Read every value below as a machine-learned estimate of what the stated method would give, not as a calculation or measurement. Some random noise has been added.

Result for Zn on a host lattice site located at the SiGe(110)/HfIr3 boundary (remark: an idealized interface), ML-estimated r2SCAN level, solute segregation energy (energy with the dopant at its preferred interface site less that with it in the semiconductor): about -0.84 eV.
Note that the ML-estimated r2SCAN segregation energy (minimum dopant energy over interface sites minus its energy within the semiconductor) for Te substituting for Si in the interfacial region of TiPt3/Si(110) (remark: an idealized interface) is -2.34 eV.
Checked the ML-estimated r2SCAN segregation energy (energy change on moving the dopant from inside the semiconductor to its most stable interface site) for one Cr atom in an interstitial position in the interfacial region of Hf/Si(110) (remark: an idealized interface) and got about -2.5 eV.
The ML-estimated r2SCAN prediction for the minimum segregation energy (interface minus semiconductor interior, at the most favourable site) of substitutional Te on the Ge site at the junction of ZrSi2 (C49) and Ge(111) (remark: an idealized interface) is -2.54 eV.
When the Co_i defect located at the Si(001)/Nb4N5 boundary (remark: an idealized interface) is treated with ML-estimated r2SCAN, the segregation energy per dopant atom is -0.9 eV.
Note on interstitial Hf at the junction of Hf2Ni (relaxed from COD 1524523) and Si(001) (remark: an idealized interface): best-site segregation energy with ML-estimated r2SCAN is -3.2 eV.
With the ML-estimated r2SCAN functional, the best-site segregation energy for Ti5Ge3 on Ge(001) with one H atom in an interstitial position at the interface (remark: an idealized interface) works out to about -1.2 eV.
ML-estimated r2SCAN puts the segregation energy per dopant atom for interstitial Pt at the interface that Si(001) forms with amorphous In0.8Nb0.2O1.7 (remark: an idealized interface; a learned potential made the glass) at -1.0 eV.
